# Predictions of a model fitted to DFT for real and hypothetical materials (not simulated directly)

formula, symmetry, theory, remark, result
LiAcCrH6 (11-20), P-6m2, ML-DFT (PBEsol), -, surface energy γ 0.73 J m-2
amorphous Si97Sr3 oxynitride with 49% N, -, ML-r2SCAN+rVV10, a learned potential made the glass, formation energy -1.93 eV/atom